These calculated values have been blurred a little, so none is exact

According to approximate r2SCAN, migration of the La interstitial in ZrO2 (zirconium dioxide) (space group P2_1/c) (monoclinic, +3 charge state) has a ΔE_m ([1 -1 0] direction) of 2.09 eV.

According to approximate HSE06, a substitutional N impurity at the O site neighboring a substitutional Ta impurity at the Hf site in HfZrO4 (HZO) (space group Pc) (ordered alloy phase) has a binding energy for N_O (q = +2) + Ta_Hf (q = +1) → (N_O-Ta_Hf) (q = +3) (isolated defects minus complex) of -0.27 eV.

According to approximate HSE06, a substitutional Ba impurity at the Hf site neighboring Li at an interstitial site in m-hafnia (remark: the host may rearrange around Ba_Hf–Li_i(+1); the host may rearrange around Ba_Hf(0)) has a binding energy for Ba_Hf (q = 0) + Li_i (q = +1) → (Ba_Hf-Li_i) (q = +1) (isolated defects minus complex) of 0.28 eV.

According to approximate HSE06, In on Ge's site next to a vacancy of Ge in diamond-cubic Ge (space group Fd-3m) has a binding energy for In_Ge (q = -1) + V_Ge (q = -1) → (In_Ge-V_Ge) (q = -2) (isolated defects minus complex) of 1.49 eV.

According to approximate HSE06, migration of the Cr interstitial in BAs (boron arsenide) (space group F-43m) (zinc-blende, +1 charge state, unpaired electrons: 5) has an energy barrier for three-dimensional migration of 1.71 eV.

At the approximate HSE06 level, migration of the Al interstitial in ZnTe (zinc telluride) (space group F-43m) (zinc-blende, +1 charge state) shows an energy barrier for three-dimensional migration of 0.82 eV.

According to approximate HSE06, Ca on Al's site next to Ga on Al's site in wurtzite AlN (space group P63mc) has a transition level ε(+/0) measured from the VBM of -0.1 eV.

According to approximate HSE06, a substitutional N impurity at the O site neighboring a substitutional Si impurity at the Y site in cubic yttria (remark: N_O–Si_Y(+5) has rearranged away from the named sites; N_O–Si_Y(+5) may not be converged) has a transition level ε(5+/4+) measured from the VBM of 0.56 eV.

According to approximate r2SCAN, migration of the Be interstitial in CaF2 (calcium fluoride) (space group Fm-3m) (fluorite-type, +2 charge state) has an energy barrier for three-dimensional migration of 0.81 eV.

At the approximate HSE06 level, a substitutional Cl impurity at the C site neighboring H at an interstitial site in 4H-silicon carbide shows a transition level ε(+/0) measured from the VBM of 2.81 eV.

At the approximate r2SCAN level, migration of the Hf interstitial in GaAs (gallium(III) arsenide) (space group F-43m) (zinc-blende, +1 charge state, unpaired electrons: 3) (remark: The search reached its limit of time before it had tried every likely hop, so a lower path is likelier than usual; If the spin changes on the way, to 1 unpaired electrons, the barrier in r2SCAN could be as low as 0.88 eV) shows an energy barrier for three-dimensional migration of 1.7 eV.

According to approximate HSE06, Ga on Al's site next to Ga on Al's site in theta-Al2O3 (space group C2/m) (remark: some electrons of Ga_Al–Ga_Al(-2) may be the host's own; the host may rearrange around Ga_Al–Ga_Al(-2)) has a binding energy for Ga_Al (q = 0) + Ga_Al (q = 0) + 2 e⁻ → (Ga_Al-Ga_Al) (q = -2) (isolated defects minus complex) of -0.22 eV.

According to approximate HSE06, Sb on a lattice site neighboring Te on a lattice site in diamond cubic silicon (space group Fd-3m) has a binding energy for Fermi level in the middle of the gap (isolated defects minus complex) of -0.27 eV.

At the approximate HSE06 level, a substitutional Si impurity at the Ga site neighboring H at an interstitial site in InGaZnO4 (IGZO) (space group P2/m) (ordered alloy phase) shows a binding energy for Si_Ga (q = +1) + H_i (q = +1) → (Si_Ga-H_i) (q = +2) (isolated defects minus complex) of -0.47 eV.

At the approximate HSE06 level, a substitutional Cl impurity at the O site neighboring a substitutional F impurity at the O site in monoclinic gallium(III) oxide shows a binding energy for Cl_O (q = +1) + F_O (q = +1) → (Cl_O-F_O) (q = +2) (isolated defects minus complex) of -0.17 eV.

According to approximate HSE06, Be on a lattice site neighboring H at an interstitial site in cubic diamond (carbon) has a binding energy for neutral pair from neutral constituents (isolated defects minus complex) of 4.58 eV.

At the approximate HSE06 level, a substitutional Ga impurity at the Cd site neighboring a Te-site vacancy in sphalerite-type cadmium telluride shows a binding energy for Fermi level at the valence band maximum (isolated defects minus complex) of -0.57 eV.

At the approximate HSE06 level, a substitutional Ga impurity at the Ge site neighboring a substitutional Si impurity at the Ge site in rutile germania (space group P4_2/mnm) shows a transition level ε(0/-) measured down from the CBM of 3.07 eV.

According to approximate HSE06, a substitutional Al impurity at the Si site neighboring a substitutional B impurity at the Si site in quartz (silicon dioxide) (space group P3_221) (remark: the host may rearrange around Al_Si–B_Si(+1); the host may rearrange around Al_Si–B_Si(0)) has a transition level ε(+/0) measured from the VBM of 0.03 eV.

According to approximate HSE06, a substitutional N impurity at the O site neighboring an O-site vacancy in B1 magnesia has a transition level ε(2+/+) measured from the VBM of 1.44 eV.

According to approximate HSE06, Co migration by the interstitial mechanism in SnO2 (space group P42/mnm) (rutile, charge +3) (remark: At the highest saddle the closed shell isn't the lowest electronic state; If the spin changes on the way, to 2 unpaired electrons, the barrier in r2SCAN could be as low as 1.11 eV; If the spin changes on the way, to 2 unpaired electrons, the barrier in HSE06 could be as low as 0.92 eV; If the spin changes on the way, to 4 unpaired electrons, the barrier in r2SCAN in the smaller cell could be as low as 1.18 eV) has a ΔE_m ([0 0 1] direction) of 2.01 eV.

At the approximate HSE06 level, a substitutional F impurity at the N site neighboring a substitutional In impurity at the Ga site in wurtzite gallium(III) nitride shows a binding energy for Fermi level at the valence band maximum (isolated defects minus complex) of -0.03 eV.

At the approximate HSE06 level, a substitutional N impurity at the S site neighboring a S-site vacancy in tungstenite (tungsten disulphide) (space group P6_3/mmc) (remark: N_S–v_S(-2) has its parts in two layers) shows a binding energy for N_S (q = -1) + V_S (q = -1) → (N_S-V_S) (q = -2) (isolated defects minus complex) of -0.18 eV.

At the approximate r2SCAN level, vacancy-assisted diffusion of substitutional Ge on Au sites in Au (gold) (space group Fm-3m) (fcc) shows an energy barrier for three-dimensional migration of 0.62 eV.

At the approximate HSE06 level, a substitutional F impurity at the S site neighboring a substitutional P impurity at the S site in molybdenite (molybdenum disulphide) (space group P6_3/mmc) shows a binding energy for F_S (q = 0) + P_S (q = -1) → (F_S-P_S) (q = -1) (isolated defects minus complex) of 0.26 eV.

At the approximate HSE06 level, migration of the P interstitial in WSe2 (tungsten diselenide) (space group P6_3/mmc) (bulk 2H, neutral, unpaired electrons: 1) shows a migration barrier in the (0 0 1) plane of 2.37 eV.

According to approximate HSE06, a substitutional Ga impurity at the Si site neighboring F at an interstitial site in zinc-blende SiGe (ordered alloy phase) (remark: Ga_Si–F_i(0) can rearrange into a lower defect; Ga_Si–F_i can rearrange into a lower defect) has a transition level ε(0/2-) measured from the VBM of 0.83 eV.

At the approximate HSE06 level, an O-site vacancy neighboring H at an interstitial site in cuprite (copper(I) oxide) (remark: the atom fills the vacancy) shows a binding energy for Fermi level in the middle of the gap (isolated defects minus complex) of 1.28 eV.

At the approximate HSE06 level, Al on In's site next to Si on In's site in bixbyite In2O3 (space group Ia-3) shows a binding energy for Al_In (q = +1) + Si_In (q = +1) → (Al_In-Si_In) (q = +2) (isolated defects minus complex) of 0.43 eV.

According to approximate r2SCAN, migration of the Ta interstitial in GaP (gallium(III) phosphide) (space group F-43m) (zinc-blende, neutral, unpaired electrons: 1) (remark: The search reached its limit of time before it had tried every likely hop, so a lower path is likelier than usual; If the spin changes on the way, to 3 unpaired electrons, the barrier in r2SCAN could be as low as 1.66 eV; If the spin changes on the way, to 3 unpaired electrons, the barrier in HSE06 could be as low as 1.70 eV) has an energy barrier for three-dimensional migration of 2.05 eV.

According to approximate HSE06, a substitutional F impurity at the O site neighboring a substitutional Si impurity at the Al site in rhombohedral LAO has a binding energy for neutral pair from neutral constituents (isolated defects minus complex) of -0.55 eV.

According to approximate HSE06, a substitutional Al impurity at the La site neighboring H at an interstitial site in hexagonal lanthana has a binding energy for Al_La (q = 0) + H_i (q = -1) → (Al_La-H_i) (q = -1) (isolated defects minus complex) of 0.54 eV.